Output of a DFT surrogate for possibly hypothetical materials

When a Ni interstitial defect in SbF₃ (R3̄c) (in the growth that favours it most) is calculated with ML-r2SCAN with HSE06 band edges (remark: further charges may be stable), the defect formation enthalpy with the Fermi energy at midgap is 2.02 eV. When a native Li interstitial in KLi₂CeSb₂ (P3̄m1) (in the growth that favours it most) is calculated with ML-r2SCAN+rVV10 with HSE06 band edges (remark: further charges may be stable), the defect formation enthalpy with the Fermi energy at midgap is 0.31 eV.